formula & symmetry & theory & remark & predicted energy band gap [eV] \\
\hline
Sb4TeS2 & R-3m & ML-DFT-HSE06 & - & 0.00 \\
GeTe$_2$ (germanium ditelluride) & P2$_1$/m, #11 & ML-QSGW & - & 0.20 \\
Li$_2$ZrO$_3$ (lithium zirconium oxide) & C2/m, #12 & ML-DFT-HSE06 & - & 5.81 \\
Be$_9$Ga$_3$TcN$_8$ & P312, #149 & ML-DFT-HSE06 & - & 1.13 \\
Li$_9$Au$_2$N$_5$ & P$\bar{1}$, #2 & ML-DFT-HSE06 & - & 1.71 \\
HSmMo$_2$O$_8$ & Pbcn, #60 & ML-DFT-HSE06 & 4f levels left out & 4.92 \\
NaBiGeS$_4$ & P4/nnc, #126 & ML-DFT-HSE06 & - & 2.20 \\
Ca$_3$GaAs$_3$ & Cmce, #64 & ML-DFT-HSE06 & - & 1.16 \\
BaZn$_2$Se$_3$ & Cmc2$_1$, #36 & ML-DD-r2SCANH with spin-orbit coupling & - & 2.89 \\
KAl2H7 & P21/c & ML-DFT-HSE06 & - & 5.05 \\
La$_4$IrAsTe$_2$ & P2/m, #10 & ML-DFT-HSE06 & - & 0.00 \\
HfSnWSe$_6$ & P3m1, #156 & ML-DFT-HSE06 & - & 0.00 \\
Al$_2$Re$_3$AgGeO$_{16}$ & C2/c, #15 & ML-DFT-HSE06 & - & 3.96 \\
LaPrP$_2$ & R$\bar{3}$m, #166 & ML-DFT-HSE06 & 4f levels left out & 0.00 \\
Na3V2O6 & Cmmm & ML-DFT-HSE06 & - & 2.70 \\
Y$_2$In$_3$Ga$_2$FeO$_{12}$ & I$\bar{4}$m2, #119 & ML-DD-r2SCANH with spin-orbit coupling & - & 4.17 \\